A fitted model's guesses:

ML-DFT (r2SCAN) predicts that orthorhombic AlLa2Sn (Pmm2, orthorhombic) has a plasma frequency of 2.45 eV.
an ML model of the study of a defect (r2SCAN, against HSE06's band edges) predicts that interstitial hydrogen in orthorhombic Ca2O4Ti (Pna21, orthorhombic) (remark: further charges may be stable) has a defect's formation energy in mid-gap, under the growth that favours it of 0.48 eV.